These calculated values have been blurred a little, so none is exact.

When B_Si–Ga_Si in silicon is treated with approximate DFT-HSE06, the transition level below conduction band (-1/-2) is 1.0 eV.
The short answer is that the approximate DFT-HSE06 transition level below conduction band (-1/-3) for Vac_Hf–H_i in HZO (Pc, modeled as an ordered alloy) is 4.08 eV.
The approximate DFT-HSE06 result for the transition level below conduction band (-1/-3) of Li_Al–H_i in aluminum nitride is about 0.44 eV.
The approximate DFT-HSE06 transition level below conduction band (+4/+3) for N_O–Ti_Zr in monoclinic zirconium dioxide (P2_1/c) is 3.6 eV.
